Estimates, from a fitted model

Each compound, then its ML-estimated highest phonon frequency [cm^-1]
PNb3O9 1100
Cu2MoO4 880
MgFeO2 [R-3m, #166] 540
ZrZnB3N5 1300
MoS1.6O0.4 630
SrGe0.3V0.7O3 770
BiV3O9 990
Y2Mn0.99Co0.01BaO6 700
Co0.05Ir0.95 [Fm-3m, #225] 210
ZnRbSbSe3 250
GdLuO3 630
GeNiTe3 270
Si0.6Ge0.4C 880
SiSnTe3 [P-31m, #162] 480
KClF6 680
Ir2Tb2S7 380